Machine-learning estimates, not calculations

Calculations on cubic Ba3SnO(100) grown on monoclinic HgCdO2(11-1) with estimated r2SCAN+rVV10 (remark: this method failed a lab check: work of separation) yield a work of separation of 2.19 J/m².

With estimated r2SCAN+rVV10, we obtain for hexagonal LaCu2(10-10) grown on tetragonal TiH2(101) a work of separation of 1.82 J/m².

Calculations on α-Ti2Se(010) grown on tetragonal Ti2N(110) with estimated r2SCAN+rVV10 yield a work of separation of 3.45 J/m².

Calculations on Pmmn CuTe(001) on R-3c InBO3(10-14) with estimated r2SCAN+rVV10 (remark: this method failed a lab check: work of separation) yield a work of separation of 0.38 J/m².